Rough figures, taken from calculations and perturbed at random.

For migration of the Al_Co–V_Co pair in cubic CoSi₂ (Fm3̄m, fluorite-type), the migration barrier for 3D percolation at the approximate r2SCAN meta-GGA level of theory is 3.47 eV.
The approximate r2SCAN meta-GGA number for the migration barrier for 3D percolation of Clᵢ migration in cubic BAs (F4̄3m, zinc-blende, q = +1) is 1.73 eV.
This section concerns migration of the Al_Sc–V_Sc pair in cubic Sc₂O₃ (Ia3̄, bixbyite, q = -3), whose migration barrier for 3D percolation in approximate r2SCAN meta-GGA is 2.01 eV.
System: Clᵢ migration in tetragonal ZrSiO₄ (I4₁/amd, zircon-type, q = +1); functional: approximate HSE06 hybrid DFT; migration energy barrier along the [0 0 1] direction: 0.02 eV.
Q: What is the approximate r2SCAN meta-GGA migration barrier for 3D percolation for migration of the S_As–V_As pair in cubic BAs (F4̄3m, zinc-blende, q = 0) (remark: In r2SCAN the search met a form with two or more host atoms on other elements' sites, 4.0 eV under the path's top; The program warned of excitonic_instability at the lowest form or on the highest hop, so an electronic state may not be the lowest; At the highest saddle the closed shell isn't the lowest electronic state)? A: about 6.52 eV.
We consider Brᵢ migration in cubic GaP (F4̄3m, zinc-blende, q = -1) (remark: The lowest form's or the saddle's largest moves, in the smaller cell and then in HSE06, add up to over 0.8 Å, so HSE06's value is less sure), for which the approximate HSE06 hybrid DFT migration barrier for 3D percolation is 0.5 eV.
For Gaᵢ migration in cubic BN (F4̄3m, zinc-blende, q = +1), the migration barrier for 3D percolation expected from approximate r2SCAN meta-GGA is 5.39 eV.
Going by approximate HSE06 hybrid DFT, the migration barrier in the (0 0 1) plane for migration of the N_S–V_S pair in hexagonal MoS₂ (P6₃/mmc, bulk 2H, q = +1) (remark: In r2SCAN, at the highest saddle, a mostly empty level lies below the host's valence edge, so the defect may not quite hold this charge there) should be 3.79 eV.
In approximate HSE06 hybrid DFT, the migration barrier in the (0 0 1) plane associated with Pd migration by the interstitial mechanism in SnO (P4/nmm, tetragonal, charge 0) is 0.8 eV.
Q: What is the approximate HSE06 hybrid DFT migration energy barrier along the [1 1̄ 1̄] direction for Hᵢ migration in rhombohedral LiTaO₃ (R3c, rhombohedral, q = +1)? A: about 0.5 eV.
Our approximate r2SCAN meta-GGA estimate of the migration barrier in the (0 0 1) plane for Geᵢ migration in hexagonal BeO (P6₃mc, wurtzite, q = 0) is 0.5 eV.
When Arᵢ migration in hexagonal AlN (P6₃mc, wurtzite, q = 0) (remark: r2SCAN's barrier changed by +0.46 eV from the smaller supercell to the larger, so it may not be converged in the cell's size) is treated with approximate HSE06 hybrid DFT, the migration barrier in the (0 0 1) plane is 1.6 eV.
Estimated migration barrier for 3D percolation for Auᵢ migration in cubic In₂O₃ (Ia3̄, bixbyite, q = +3) (approximate HSE06 hybrid DFT): 1.71 eV.
We report the approximate HSE06 hybrid DFT migration barrier for 3D percolation for Auᵢ migration in cubic In₂O₃ (Ia3̄, bixbyite, q = +3) as about 1.8 eV.
As for Fᵢ migration in hexagonal GaN (P6₃mc, wurtzite, q = -1), the migration energy barrier along the [0 0 1] direction with approximate HSE06 hybrid DFT comes out at about 2.21 eV.
For a system consisting of Brᵢ migration in trigonal SiO₂ (P3₂21, α-quartz, q = -1) (remark: The lowest form's or the saddle's largest moves, in the smaller cell and then in HSE06, add up to over 0.8 Å, so HSE06's value is less sure), the approximate r2SCAN meta-GGA migration energy barrier along the [0 0 1] direction is about 0.41 eV.
